Cs2Zn3SiO6 (C2221) was studied in ML-r2SCANh, where its ion-clamped dielectric constant equals 3.08.